Estimated by a model fitted to DFT

surrogate HSE gives a nearest-neighbor Vac_Si–La_Si pair in β-Si3N4 [P63/m, hexagonal] a complex binding energy ((La_Si-Vac_Si)^-2 from La_Si^-1 + Vac_Si^-1, positive = bound) of 2.01 eV.